To the reader: each result here is what a machine-learned model estimates the named functional would give, not a calculation or measurement. Some random noise has been added.

ML-predicted HSE06 hybrid DFT binding energy Eb for neutral pair from neutral constituents (positive means attraction) for the Zr-F pair (Zr_{i}–F_{i}) in CuAu-I ordered In0.5Ga0.5As (ordered arrangement of the alloy atoms): 1.8 eV.
Applied to the nickel–vacancy complex (Ni_N–V_N) in orthorhombic disilicon dinitride oxide (No. 36), ML-predicted HSE06 hybrid DFT gives the association energy for neutral defects (isolated defects minus complex) as 1.94 eV.
Density functional theory with ML-predicted HSE06 hybrid DFT puts the pairing energy (neutral pair from neutral constituents, > 0 is attractive) for the S_i-V_In associate in CuAu-I ordered In0.5Ga0.5As (P-4m2, long-range-ordered alloy) at 1.6 eV.
We consider a substitutional Au impurity at the Zn site next to a substitutional N impurity at the O site in wurtzite ZnO (P63mc), for which the ML-predicted HSE06 hybrid DFT pairing energy (neutral pair from neutral constituents, positive means attraction) is 0.8 eV.
ML-predicted HSE06 hybrid DFT puts the binding energy E_b for neutral defects (positive = bound) for Te on P's site next to interstitial S in zinc-blende GaP (F-43m) at 0.93 eV.
The predicted pair binding energy for the nearest-neighbour configuration of an adsorbed Nb atom and the Li-on-W substitution in ML WSe2 (remark: all defects neutral), using ML-predicted HSE06 hybrid DFT, is 5.6 eV.
Next is a missing O atom adjacent to the vanadium interstitial in B4 zinc monoxide, where ML-predicted HSE06 hybrid DFT puts the binding energy (positive if they attract) (between neutral defects) at 1.2 eV.
For C on Al's site next to interstitial Fe in α-Al2O3 (R-3c), the ML-predicted HSE06 hybrid DFT binding energy (positive if they attract) (between neutral defects) is 2.97 eV.
For interstitial H next to interstitial Sc in C (Fd-3m), ML-predicted HSE06 hybrid DFT gives the E_bind (neutral defects, positive if bound) as about 3.94 eV.
In this work, the binding energy (positive if they attract) (between neutral defects) for an Ag–C defect pair (Ag_i–C_i) in monoclinic Ga2O3 at the ML-predicted HSE06 hybrid DFT level is about 1.17 eV.
Note that the ML-predicted HSE06 hybrid DFT pairing energy (positive means attraction) for neutral defects for a complex of zirconium in an interstitial position and palladium in an interstitial position in o-HfO2 (Pca2_1) is 1.6 eV.
Going by ML-predicted HSE06 hybrid DFT, the binding energy E_b (neutral defects, energy released on pairing) for a vacancy of O next to Sn on Zr's site in monoclinic ZrO2 (P21/c) should be 0.4 eV.
ML-predicted HSE06 hybrid DFT | the As_In-Ta_i complex in monoclinic IGZO (P2/m, #10, chemically ordered alloy) | E_bind (positive means attraction) for neutral defects | 3.13 eV
We report the ML-predicted HSE06 hybrid DFT binding energy (neutral defects, positive if bound) for a Bi substitutional on La paired with a Be substitutional on Al in rhombohedral perovskite AlLaO3 as about 4.0 eV.
Method: ML-predicted HSE06 hybrid DFT; property: pair binding strength (energy by which the neutral pair lies below its separate neutral constituents); structure: a pair of adjacent defects in ML MoS2 comprising Re at a site normally held by Mo and Sb substituting for S; value: about 1.0 eV.
Evaluating the binding energy E$_{b}$ (neutral pair from neutral constituents, energy released on pairing) for the V$_\text{Ga}$–Mo$_\text{i}$ complex in 3C-gallium phosphide with ML-predicted HSE06 hybrid DFT gives 4.8 eV.
